Task: estimate the ML-HSE result for trigonal YEuTeO6 (No. 163).
Answer: electronic contribution to the dielectric constant 3.58

Task: estimate the ML-r²SCAN result for monoclinic RhYLa2O6 (No. 14).
Answer: shear modulus μ 61 GPa

Task: estimate the ML-r²SCAN result for NiSi2 on top of 4H-SiC(000-1).
Answer: specific interface energy γi 1.54 J m⁻²

Task: estimate the ML-r²SCAN+rVV10 result for amorphous C81Hf9Si6N4 at 3.133 g/cm³ (remark: a learned potential made the glass).
Answer: energy of formation from the elements 0.44 eV atom⁻¹

Q: What does an ML model of a dielectric-dependent hybrid+SOC give for the β-Al2O3/β-(Al0.75In0.25)2O3 heterojunction, strained to β-Ga2O3 (−201) (remark: this method failed a lab check)?
A: The VBO (β-Al2O3 relative to β-Al1.5In0.5O3) is -0.37 eV.

Q: What does ML-r²SCAN give for amorphous SiO2/HfO2 with an oxide layer of 75% Lu and 25% Mo (remark: a learned potential made the glass; this method failed a lab check; the HfO2 is largely crystalline)?
A: The ΔVT is -0.153 V.

Q: What does ML-r²SCAN give for monoclinic Ga3CuIr (No. 12)?
A: The intraband plasma frequency is 4.14 eV.

Task: estimate the ML-r²SCAN+rVV10 result for triclinic ordered Mg4SiSe4.5S1.5 (No. 2).
Answer: me* 0.43 m0